The numbers that follow are not calculations or measurements: all are machine-learned estimates of what the specified method would give. Some random noise has been added.

The ML-predicted HSE06 number for the capture energy (drop in energy on adding one neutral interstitial to the neutral cluster) of one H atom in an interstitial position trapped by a vacant site bordered by four Al in substitutional positions in germanium is 1.3 eV.
The pair binding energy (neutral charge states, negative if unbound) obtained with ML-predicted HSE06 for Cd substituting for Si and an extra Fe atom between lattice sites side by side in silicon is about 1.6 eV.
For interstitial O held at a monovacancy with three Sn substituted in its first shell in Ge (Fd-3m), we find the ML-predicted HSE06 sequential binding energy (energy with which the preformed neutral cluster holds one further neutral interstitial) to be about 1.8 eV.
Turning to one B atom in an interstitial position adjacent to S substituting for Ge in germanium, the ML-predicted HSE06 binding energy (separated minus paired, all defects neutral) amounts to 3.28 eV.
[ML-predicted HSE06] The total binding energy (neutral cluster relative to all its separate neutral parts, positive if bound) for the Bi2Te2V complex in silicon is about 9.3 eV.
